Machine-learning estimates, not calculations

At the ML-r²SCAN+rVV10 level, orthorhombic Ca3VN3(010) on rhombohedral Ba3As2O8(0001) shows a work of separation per unit area of 0.8 J/m². According to ML-r²SCAN+rVV10, rutile-type IrO2(110) on cubic ScPt(110) has a work of separation per unit area of 4.1 J/m². At the ML-r²SCAN+rVV10 level, orthorhombic perovskite NaMgF3(001) on orthorhombic Sr2Nb2O7(010) shows a work of separation per unit area of 0.9 J/m². According to ML-r²SCAN+rVV10, a Ga(010)/ZrN(110) stack (remark: this method has passed no lab check, and failed one on pairs that react) has an interface separation energy of 2.4 J/m². At the ML-r²SCAN+rVV10 level, hexagonal Hf(10-11) on orthorhombic CaZrO3(001) (remark: this method failed a lab check: work of separation) shows a work of separation per unit area of 2.3 J/m². At the ML-r²SCAN+rVV10 level, a RuAl(110)/ZnTiO3(10−14) stack (remark: this method failed a lab check: a work of adhesion's change between two substrates) shows an interface separation energy of 1.7 J/m². At the ML-r²SCAN+rVV10 level, TaN(10-10) (P-6m2) on rhombohedral perovskite CsGeI3(11-20) (remark: this method failed a lab check: work of separation) shows a work of separation per unit area of 0.3 J/m². According to ML-r²SCAN+rVV10, tetragonal FePt(100) on cubic SrTl(100) has a work of separation per unit area of 2.6 J/m². At the ML-r²SCAN+rVV10 level, Fd-3m ZnAl2S4(110) on P-4m2 Ga2AsP(100) [zincblende (110)] shows a work of separation per unit area of 0.6 J/m². According to ML-r²SCAN+rVV10, hexagonal PdTe(10-10) on tetragonal ZnCN2(100) (remark: this method failed a lab check: work of separation) has a work of separation per unit area of 0.4 J/m². According to ML-r²SCAN+rVV10, hexagonal Pt2Si3(0001) on trigonal CaSb2O6(10-11) (remark: this method failed a lab check: work of separation) has a work of separation per unit area of 2.2 J/m². According to ML-r²SCAN+rVV10, a Ce(111)/AlN(10−10) stack (remark: this method failed its lab check) has an interface separation energy of 2.4 J/m². According to ML-r²SCAN+rVV10, P63mc KSnAs(10-10) on Fm-3m PbS(100) has a work of separation per unit area of 0.5 J/m². At the ML-r²SCAN+rVV10 level, P63/mmc AuSn(10-11) on F-43m NiMnSb(100) shows a work of separation per unit area of 2.4 J/m². At the ML-r²SCAN+rVV10 level, body-centered cubic Nb(100) on orthorhombic Pd3S(111) shows a work of separation per unit area of 4.8 J/m². At the ML-r²SCAN+rVV10 level, rhombohedral Ni3S2(01-12) on orthorhombic LaFeO3(100) (remark: this method failed a lab check: work of separation) shows a work of separation per unit area of 1.8 J/m². At the ML-r²SCAN+rVV10 level, D03-ordered Fe3Al(100) on tetragonal Cu2HgGeS4(001) (remark: this method failed a lab check: work of separation) shows a work of separation per unit area of 2.8 J/m². At the ML-r²SCAN+rVV10 level, hexagonal Hf2S(0001) on orthorhombic GeSe(100) (remark: this method failed a lab check: work of separation) shows a work of separation per unit area of 2.7 J/m². According to ML-r²SCAN+rVV10, tetragonal Nb5Te4(110) on t-HfO2(001) (remark: this method failed a lab check: work of separation) has a work of separation per unit area of 1 J/m². At the ML-r²SCAN+rVV10 level, Imm2 Cu2SnTe3(010) on I4/mmm Ca2ZnN2(001) (remark: this method failed a lab check: work of separation) shows a work of separation per unit area of 0.6 J/m². According to ML-r²SCAN+rVV10, Pm-3m TbZn(100) on F-43m GaP(100) (remark: this method failed a lab check: work of separation) has a work of separation per unit area of 3.3 J/m². According to ML-r²SCAN+rVV10, tetragonal TiAl3(101) on cubic BaO(100) (remark: this method failed a lab check: work of separation) has a work of separation per unit area of 1.1 J/m². At the ML-r²SCAN+rVV10 level, FeSi-type PdGa(100) on hexagonal MgTe(11-20) (remark: this method failed a lab check: work of separation) shows a work of separation per unit area of 0.8 J/m². At the ML-r²SCAN+rVV10 level, zircon-type CaCrO4(100) on orthorhombic KAuO2(001) shows a work of separation per unit area of 0.4 J/m². At the ML-r²SCAN+rVV10 level, hexagonal BaAg5(11-21) on hexagonal AlN(11-20) (remark: this method failed a lab check: work of separation) shows a work of separation per unit area of 1.2 J/m². At the ML-r²SCAN+rVV10 level, Fm-3m Rb2SnCl6(100) on I4/mmm CaO2(001) shows a work of separation per unit area of 0.2 J/m². According to ML-r²SCAN+rVV10, tetragonal ZnSnAs2(110) on cubic GaSb(110) has a work of separation per unit area of 1.5 J/m². According to ML-r²SCAN+rVV10, cubic ThN(111) on orthorhombic BaZnOS(010) (remark: this method failed a lab check: work of separation) has a work of separation per unit area of 1 J/m². According to ML-r²SCAN+rVV10, Tl(0001) on Nb-ended Nb2AlC(0001) (211 MAX structure) (remark: this method has passed no lab check, and failed one on pairs that react) has an interface separation energy of 2.4 J/m². According to ML-r²SCAN+rVV10, cubic V3Sb(110) on NaCl-type KI(110) (remark: this method failed a lab check: work of separation) has a work of separation per unit area of 0.9 J/m². At the ML-r²SCAN+rVV10 level, tetragonal Sn(110) on cubic GaSb(110) (remark: this method failed a lab check: work of separation) shows a work of separation per unit area of 0.9 J/m². At the ML-r²SCAN+rVV10 level, a Ce(111)/LaAlO3(10−14) stack (remark: this method failed a lab check: a work of adhesion's change between two substrates) shows an interface separation energy of 1.9 J/m².